ML-GW (G₀W₀@r2SCAN) predicts that Ga2Ag2SeS3 in C2, #5 has an estimated band gap of 2.15 eV.

ML-r2SCAN gives a neutral vacancy on the Zr sublattice (VZr) in Zr2NiTe6 in C2/m, #12 (zirconium-rich environment) a defect formation energy of 4.65 eV.

ML-r2SCAN gives Cu3YBa4O9(221) in Pm-3n, #223 a surface energy of 1.01 J/m².

ML-r2SCAN+D3 gives amorphous Te14Sb17S69 (remark: a learned potential made the glass) an estimated gap without tail states of 1.33 eV.

ML-r2SCAN+U predicts that K3PaNp2O9 in C2 has a mean electron mass of 12.0 electron masses.

ML-r2SCAN+rVV10 gives amorphous Al18Se82 (remark: a learned potential made the glass) a Young's modulus of 16.6 GPa.

ML-HSE06 + SOC predicts that the In0.25Al0.125Ga0.625As–In0.1875Al0.8125As0.0625P0.9375 heterointerface on GaAs(001) (remark: this method failed a lab check) has an electron barrier from the first layer into the second of -0.01 eV.

ML-r2SCAN gives Ni24Zn24Sc3Mg in Immm, #71 (remark: without LO-TO splitting) a top optical phonon of 294 cm⁻¹.

ML-HSE06 gives Pb3Hf5Ge8O32 in P-4m2 an estimated band gap of 2.74 eV.

ML-r2SCAN predicts that PdNb4As in P4/mcc, #124 has an energy of formation of -0.33 eV per atom.

ML-r2SCAN predicts that PdAgZnY4F in Pm, #6 has a shear modulus of 25.7 GPa.

ML-r2SCAN+rVV10 predicts that CuHoO2 in P21/c, #14 (temperature: 300) has a mean lattice thermal conductivity with one isotope of each element at 300 K by the Boltzmann equation in r2SCAN of 4.7 W/(m K).

ML-r2SCAN+rVV10 gives RbAgZnCl4 in P21/m a mean electron mass of 0.44 electron masses.

ML-r2SCAN gives orthorhombic perovskite NiDyO3(010) a surface energy of 1.81 J/m².

ML-r2SCAN gives W10Pr3Ac2Li5O40 in P1, #1 a mean electron mass of 10.0 electron masses.

ML-r2SCAN gives amorphous Al68Sr25Zr7 oxide (remark: a learned potential made the glass) a static dielectric constant of 10.2.

ML-HSE06 gives Be4CsP3 in P-1, #2 an electronic permittivity of 6.96.

ML-r2SCAN predicts that the (101) surface of Dy6Ir2Sn in Immm has a work function of 3.59 eV.

ML-r2SCAN+rVV10 predicts that Bi4SeS5 in C2/m has a hole mass of 0.63 m_e.

ML-r2SCAN+rVV10 gives SrCaCdP2 in Cmc21 an energy of formation of -1.13 eV per atom.

ML-r2SCAN+rVV10 predicts that 2L-Ca2MgO2Br2 (remark: this method failed a lab check) has a work of separation of 0.293 J/m².

ML-HSE06 + SOC predicts that the GaAs–GaP heterointerface on AlAs0.625P0.375(110) (remark: this method failed a lab check) has an electron barrier from the first layer into the second of 0.08 eV.

ML-r2SCAN predicts that amorphous B47Al31Si22 oxynitride with 13% N (remark: a learned potential made the glass) has a static dielectric constant of 5.11.

ML-r2SCAN predicts that Bi2Hf3Sb(001) in Cmcm, #63 has a work function of 4.22 eV.

ML-r2SCAN predicts that a single titanium impurity atom in Rh in P63/mmc, #194 has a heat of solution from its element of -2.66 eV.

ML-r2SCAN gives Zn2SnO4 in Imma a mean lattice thermal conductivity with one isotope of each element at 300 K by the Boltzmann equation in r2SCAN of 13.0 W/(m K).

ML-r2SCAN+rVV10 with HSE06 band edges gives a Pb dopant on a Tl site (PbTl) in ErTl3Se3 in P21/m, #11 (remark: further charges may be stable; 4f levels left out) a transition level above valence band (0/-1) of 1.13 eV.

ML-r2SCAN with HSE06 band edges gives a Co dopant on a Mg site (CoMg) in MgAgAsO4 in I-4, #82 (remark: further charges may be stable) a transition level above valence band (0/-1) of 3.70 eV.

ML-HSE06 gives BaTl4SiPd2F18 in P-1, #2 an estimated band gap of 2.99 eV.

ML-r2SCAN gives Fe2GaTa2Ge in P6/mmm, #191 a plasma frequency of 2.20 eV.

ML-r2SCAN+rVV10 with HSE06 band edges gives monolayer BiOBr on an IrO2(110) electrode (remark: this method failed a lab check) an electron barrier of 0.07 eV.

ML-HSE06 predicts that Mo on As's site in Sr3(AsO4)2 in P21/c (remark: further charges may be stable) has a transition level above valence band (+1/0) of 4.37 eV.